Estimated by a model fitted to DFT

Q: What does ML-predicted r2SCAN+rVV10 give for Pm-3n Nb3Pt(111) on P21/c NdPO4(001) (remark: this method failed a lab check: work of separation)?
A: The interfacial work of separation is 1.87 J/m2.

Task: estimate the ML-predicted r2SCAN+rVV10 result for tetragonal KAgO(110) on top of orthorhombic Ag2BaSnSe4(010).
Answer: interfacial work of separation 0.34 J/m2

Q: What does ML-predicted r2SCAN+rVV10 give for orthorhombic Cu$_{2}$SnTe$_{3}$(010) on top of cubic TiRu(110)?
A: The interfacial work of separation is 2.2 J/m2.

Task: estimate the ML-predicted r2SCAN+rVV10 result for I4/mmm TiAl3(001) on Pm-3m YbHg(110).
Answer: interfacial work of separation 2.32 J/m2

Q: What does ML-predicted r2SCAN+rVV10 give for Cmcm TiSi2(001) on Pbcn Mo2C(111)?
A: The interfacial work of separation is 3.98 J/m2.

Task: estimate the ML-predicted r2SCAN+rVV10 result for hexagonal Sc$_{5}$Ge$_{3}$(10-10) on top of cubic CdS(110) (remark: this method failed a lab check: work of separation).
Answer: interfacial work of separation 2.22 J/m2

Q: What does ML-predicted r2SCAN+rVV10 give for tetragonal CoPt(001) on top of hexagonal MnSb(10-11)?
A: The interfacial work of separation is 3.53 J/m2.

Q: What does ML-predicted r2SCAN+rVV10 give for Fm-3m Ag(111) on Im-3m Li(111)?
A: The interfacial work of separation is 1.64 J/m2.

Q: What does ML-predicted r2SCAN+rVV10 give for orthorhombic CaSO$_{4}$(100) on top of trigonal La$_{2}$O$_{3}$(01-11)?
A: The interfacial work of separation is 0.58 J/m2.

Q: What does ML-predicted r2SCAN+rVV10 give for chalcopyrite CaGeN$_{2}$(001) on top of cubic ZnAl$_{2}$O$_{4}$(100)?
A: The interfacial work of separation is 3.35 J/m2.

Q: What does ML-predicted r2SCAN+rVV10 give for hexagonal Be(0001) on top of tetragonal V$_{8}$N(100)?
A: The interfacial work of separation is 4.57 J/m2.

Task: estimate the ML-predicted r2SCAN+rVV10 result for I4/mcm Zr2Si(001) on Fd-3m ScNi2(100).
Answer: interfacial work of separation 4.03 J/m2

Task: estimate the ML-predicted r2SCAN+rVV10 result for trigonal La$_{2}$O$_{2}$S(01-11) on top of orthorhombic AlInN$_{2}$(100) [wurtzite (11-20)].
Answer: interfacial work of separation 1.54 J/m2

Q: What does ML-predicted r2SCAN+rVV10 give for I-42d AgGaS2(101) on P4/nmm PbBrF(001)?
A: The interfacial work of separation is 0.25 J/m2.

Q: What does ML-predicted r2SCAN+rVV10 give for α2-Ti$_{3}$Al(20-21) on top of hexagonal Ta$_{3}$AlC$_{2}$(0001)?
A: The interfacial work of separation is 4.96 J/m2.

Q: What does ML-predicted r2SCAN+rVV10 give for B2 VTc(100) on top of tetragonal MnAl(001)?
A: The interfacial work of separation is 4.88 J/m2.